ML-r2SCAN+U and HSE06 predicts that FeLiF₃ in P2₁/m, No. 11 has an εs of 6.7.
ML-r2SCANh gives HgNi₂GeTeS₃ in Pmn2₁, No. 31 an εs of 15.9.
ML-HSE06 predicts that Ti₄Na₃Li₅O₁₂ in C2/m, No. 12 has an εs of 33.0.
ML-r2SCANh gives lanthanum disilicate (La₂Si₂O₇) in P2₁, No. 4 an εs of 13.3.
ML-r2SCAN predicts that Mg3FeSeS3 in Immm has an εs of 17.6.
ML-r2SCAN predicts that Bi₇FeZn₄O₁₆ in P3, No. 143 has an εs of 27.2.
ML-r2SCAN and r2SCAN+rVV10 predicts that AuGa₆Y₃S₁₂O₃ in P1̄, No. 2 has an εs of 12.4.
ML-r2SCAN+U, with HSE06's ε∞ predicts that PtNi₂Y₂Sr₂BaO₁₀ in Cm, No. 8 has an εs of 17.2.
ML-r2SCAN gives SnTi₃O₈ in P1̄, No. 2 an εs of 42.8.
ML-r2SCAN gives Ta₂Ba₂O₇ in C2/c, No. 15 an εs of 10.5.
ML-r2SCAN gives Zn2IBr5 in C2 an εs of 6.16.
ML-r2SCAN and HSE06 gives Ta₃Ba₇O₁₅ in P1, No. 1 an εs of 20.6.
ML-r2SCAN predicts that Ga₄Y₃LaO₁₂ in P31m, No. 157 has an εs of 19.3.
ML-r2SCAN and r2SCAN+rVV10 predicts that Lu₂Cs₃Br₉ in R3c, No. 161 has an εs of 6.54.
ML-r2SCAN gives Zn₂YLaAs₂O₂ in P4mm, No. 99 an εs of 25.5.
ML-r2SCAN and r2SCAN+rVV10 gives ZnBeSe2 in Cm an εs of 8.5.
ML-r2SCAN+U+rVV10 and HSE06 gives BiC₄S₄·2H₂O in R3̄, No. 148 an εs of 8.7.
ML-r2SCAN and r2SCAN+rVV10 gives AlMgLaTe₄ in I4̄, No. 82 an εs of 15.6.
ML-r2SCAN and r2SCAN+rVV10 predicts that vanadium pentafluoride (VF₅) in Pnma, No. 62 has an εs of 6.01.
ML-r2SCAN and r2SCAN+rVV10 gives Ba₇Te₃SeS₃ in C2/m, No. 12 an εs of 12.3.
ML-r2SCAN gives Al₉As₈N in I4̄m2, No. 119 an εs of 11.3.
ML-r2SCAN+rVV10 and HSE06 predicts that Fe₈BrCl₇F₁₆ in Immm, No. 71 has an εs of 8.4.
ML-r2SCAN+U, with HSE06's ε∞ gives V₂MnRb₂O₇ in P4₂/mnm, No. 136 an εs of 7.0.
ML-r2SCAN predicts that Cd₆Ca₃Na₆As₈ in I4/m, No. 87 has an εs of 25.2.